Surrogate-model predictions for known or invented materials (not first-principles results).

Crystal & Space group & Case & Theory & Remark & Result \\
\hline
SnSiS4 & I-4 & - & ML-r2SCAN & - & mean lattice thermal conductivity with one isotope of each element at 300 K by the Boltzmann equation in r2SCAN 4.9 W/(m K) \\
Sn7F16 & C2/c & O on F's site & an ML model of the study of a defect (r2SCAN+rVV10, against HSE06's band edges) & further charges may be stable & defect's formation energy in mid-gap, under the growth that favours it 0.50 eV \\
Co$_2$MnSi(110) [Fm-3m]/ZnGa$_2$O$_4$(110) [Fd-3m] Schottky contact & - & - & ML-r2SCAN+rVV10 with HSE06 band edges & this method failed a lab check & electron barrier 0.95 eV \\
Mg$_2$Au on a ZnSe(001) substrate & - & - & ML-r2SCAN with HSE06 band edges & this method failed a lab check & electron barrier 0.62 eV \\
Bi$_2$TeSe$_4$ & I4/m, no. 87 & - & ML-GW (G0W0 from r2SCAN) & - & predicted band gap 1.10 eV \\
largely disordered Hf3Ni on amorphous Al2O3 & - & - & ML-r2SCAN & a learned potential made the glass & unrelaxed work of separation 4.16 J/m² \\
Ba2YNbO6 & P21/c & - & ML-r2SCANh & - & electronic permittivity 4.26 \\
glassy Co$_{77}$W$_7$H$_{16}$ (ρ = 1.746 g/cm³) & - & - & ML-r2SCAN & a learned potential made the glass & static dielectric constant 13.5 \\